# Predictions of a model fitted to DFT for real and hypothetical materials

Calculations on Ce3P4O14 (No. 4) with ML-r2SCAN+U yield a valence-band density-of-states effective mass of 18.9 m_0. Calculations on CuSr2CsBr4 (No. 63) with ML-r2SCAN+rVV10 yield a valence-band density-of-states effective mass of 6.5 m_0. Calculations on InSc2Nd3O9 (No. 62) with ML-r2SCAN yield a valence-band density-of-states effective mass of 2.78 m_0. With ML-r2SCAN, we obtain for Sb3O6N (No. 8) a valence-band density-of-states effective mass of 4.7 m_0. Calculations on Cu5O8Se2Br2 (No. 14) with ML-r2SCAN yield a valence-band density-of-states effective mass of 6.3 m_0. Calculations on Ag3Na2KAs2 (No. 166) with ML-r2SCAN+rVV10 yield a valence-band density-of-states effective mass of 1.11 m_0. With ML-r2SCAN, we obtain for PuZnGdO6 (No. 149) a valence-band density-of-states effective mass of 4.3 m_0. With ML-r2SCAN, we obtain for ZnCoBaF6 (No. 163) a valence-band density-of-states effective mass of 25.1 m_0. With ML-r2SCAN, we obtain for ZnLuKS3 (No. 63) a valence-band density-of-states effective mass of 1.59 m_0. Calculations on AgAsSe3F6 (C2/m) with ML-r2SCAN+rVV10 yield a valence-band density-of-states effective mass of 4.7 m_0. With ML-r2SCAN, we obtain for Mg3CaP2H2 (No. 8) a valence-band density-of-states effective mass of 1.49 m_0. With ML-r2SCAN, we obtain for Sc2Si2GeB2O12 (No. 60) a valence-band density-of-states effective mass of 8.0 m_0. Calculations on Zn8Be3Cs2As6P2 (No. 166) with ML-r2SCAN yield a valence-band density-of-states effective mass of 1.40 m_0. Calculations on C12H11N3O (No. 4) with ML-r2SCAN+rVV10 yield a valence-band density-of-states effective mass of 8.5 m_0. Calculations on AgCoRhF6 (P312) with ML-r2SCAN+U yield a valence-band density-of-states effective mass of 7.0 m_0. Calculations on BaTa2O6 (P42nm) with ML-r2SCAN+U yield a valence-band density-of-states effective mass of 3.82 m_0. Calculations on NpTl2NaCl6 (No. 12) with ML-r2SCAN+U+rVV10 yield a valence-band density-of-states effective mass of 14.5 m_0. Calculations on NaAg2TlCl6 (R3) with ML-r2SCAN+rVV10 yield a valence-band density-of-states effective mass of 8.4 m_0. Calculations on NiTiMg4Sb3O12 (No. 15) with ML-r2SCAN+U yield a valence-band density-of-states effective mass of 4.7 m_0. With ML-r2SCAN, we obtain for WPbCdCs2O7 (No. 10) a valence-band density-of-states effective mass of 5.4 m_0. Calculations on TaHCl3 (C2/m) with ML-r2SCAN+rVV10 yield a valence-band density-of-states effective mass of 13.0 m_0. With ML-r2SCAN, we obtain for CsMgP (P4/nmm) a valence-band density-of-states effective mass of 2.82 m_0. Calculations on HgMg3O4 (No. 47) with ML-r2SCAN yield a valence-band density-of-states effective mass of 2.66 m_0. Calculations on BiK2HCl6 (No. 1) with ML-r2SCAN+rVV10 yield a valence-band density-of-states effective mass of 5.2 m_0.